Task: estimate the ML-r2SCAN meta-GGA result for a molybdenum monoboride contact to silicon(110), with As segregated at the interface.
Answer: energy per unit interface area 1.36 J/m2

Q: What does ML-r2SCAN meta-GGA give for Mo2C on Ge(111)?
A: The energy per unit interface area is 1.53 J/m2.